Estimated by a model fitted to DFT

## alpha-beryllia, Li–N complex (Li_Be–Nᵢ)
surrogate hybrid DFT (HSE06) results
remark: shallow levels aren't counted
transition level above valence band (-1/-2): 4.82 eV